Estimates for ideal, clean interfaces

| Compound | Method | Remark | Interfacial work of separation [J m-2] |
|---|---|---|---|
| PdCoO2(01-12)/Cr(100) | ML-estimated r2SCAN+rVV10 | - | 3.41 |
| FeNi(001)/NbGe2(0001) | ML-estimated r2SCAN+rVV10 | - | 3.73 |
| Rh2P(100)/Pt2Si3(10-10) | ML-estimated r2SCAN+rVV10 | - | 4.75 |
| AuZn(110)/PdSi(111) | ML-estimated r2SCAN+rVV10 | - | 2.43 |
| Nb5B6(010)/Ti8C5(01-15) | ML-estimated r2SCAN+rVV10 | - | 4.62 |
| Fe(110)/Sr-ended cubic perovskite-type SrMoO3(001) | ML-estimated r2SCAN+rVV10 | this method has passed no lab check, and failed one on pairs that react | 1.39 |
| NbP(001)/LaZn5(10-10) | ML-estimated r2SCAN+rVV10 | - | 3.3 |
| K3OI(100)/KDyS2(10-14) | ML-estimated r2SCAN+rVV10 | - | 0.73 |